Estimates, from a fitted model

Columns: ML-estimated band gap [eV]; ML-estimated zero-frequency dielectric constant
Mg₀.₉₉TeAu₀.₀₁ is 3.4 7.5
CdTe0.79Se0.21 is 1.4 10.2
RuTe0.1Se1.9 is 0.8 19.9
Ba₅FNb₃O₁₂ is 4.8 16.6
AgBr₆InRb₂ is 2.4 9.3
Li8Co5Fe6O18 is 1.8 17.9
As₂O₃S₂ is 2.9 8.1
Na2Zn4Rh4O11 is 1.7 13.7
Al0.03B5.97As is 3.3 7.7
CLiNS [Pnma] is 5.3 5.4
Hg₃AsO₀.₁₆S₃.₈₄Cl is 2.4 20.1
GaSb₀.₉₈P₀.₀₂ is 0.69 15.8
Ge₀.₁₄Sn₀.₈₆Se is 0.9 37.8
Gd₄GeO₄S₄ is 2.7 17.0
Ga0.25Mn0.75V4S8 is 0.35 14.9
NaSc0.9B0.1Te2 is 1.3 17.2
CdCl is 3.5 12.8
Nb2Te4Ge is 0.23 49.7
Ba₂CdS₇Si₂ is 3.7 9.5
Na₀.₀₂Li₀.₉₈I [Fm3̄m] is 6.0 15.7
Sr0.5Ta0.9Ir0.1O3 is 2.8 42.3
Cs2SnBr1.56Cl4.44 [Fm-3m] is 4.0 6.4
FeTe₀.₂₁Se₀.₇₉ [P4/nmm] is 0.72 15.5
LiIn₀.₉₇Y₀.₀₃S₂ [Pna2₁] is 3.5 8.0
NaRb₂S₄V is 2.2 8.2
Ca₀.₁₃Sn₀.₈₇Se is 0.79 63
I₆Rb₂Re is 1.5 7.8
Ge₀.₈Sn₀.₂O₂ is 4.3 14.1
S₃Sr is 2.5 11.3
CuO₅Sm₂Sr is 2.2 18.5
Cs₂IrBr₅.₂₄F₀.₇₆ is 1.2 6.5
Cs3Ga3Ge7S20 is 3.2 8.7